Estimates, from a fitted model

Columns: ML-estimated band-gap energy [electron volts]; ML-estimated mean atomic volume [Å³]; ML-estimated linear thermal expansivity [10⁻⁶/K]; ML-estimated thermal conductivity [W/mK]
Sn<sub>0.1</sub>Ge<sub>0.9</sub>Se: 1.1, 24, 14, 0.91
Ge<sub>0.09</sub>Te<sub>0.2</sub>Pb<sub>0.91</sub>Se<sub>0.8</sub>: 0.24, 29, 20, 0.93
Si<sub>0.97</sub>P<sub>0.03</sub>C: 2.6, 10.4, 2.5, 175
TlBi<sub>0.3</sub>Al<sub>0.7</sub>Te<sub>3</sub> (thallium bismuth aluminum telluride): 0.67, 34, 19, 0.380
Rb<sub>2</sub>NaScI<sub>6</sub> (rubidium sodium scandium iodide): 2.8, 42, 34, 0.54
Ge<sub>2</sub>Cl<sub>5</sub>N: 4.9, 28, 24, 1.53
La<sub>2</sub>V<sub>2</sub>IO<sub>8.6</sub>S<sub>0.4</sub>: 2.8, 16.0, 11, 1.85
Mg<sub>0.25</sub>Zn<sub>0.75</sub>Sb<sub>2</sub>O<sub>6</sub>: 3.6, 11.2, 5.9, 19.1